According to ML-r²SCAN, Ir3Ni3S (space group R-3) has an ε2 at 5 eV excluding the intraband (Drude) term of 7.14.
According to ML-r²SCAN, Co2In9Be18Ti3Ca (space group Cmmm) has an ε2 at 5 eV excluding the intraband (Drude) term of 7.93.
According to ML-r²SCAN, Au4PtNiHf2 (space group Cmcm) has an ε2 at 5 eV excluding the intraband (Drude) term of 9.3.
According to ML-r²SCAN, Ni2ThHo (space group Amm2) has an ε2 at 5 eV excluding the intraband (Drude) term of 7.41.
At the ML-r²SCAN level, CuVSi (space group P63/mmc) shows an ε2 at 5 eV excluding the intraband (Drude) term of 11.8.
According to ML-r²SCAN, Ag6Zn6Bi (space group Immm) has an ε2 at 5 eV excluding the intraband (Drude) term of 3.53.
According to ML-r²SCAN, Ga4V5 (space group P63/mcm) has an ε2 at 5 eV excluding the intraband (Drude) term of 11.0.
According to ML-r²SCAN, Ga2In3Ta3Pr3O4 (space group Fmm2) has an ε2 at 5 eV excluding the intraband (Drude) term of 7.08.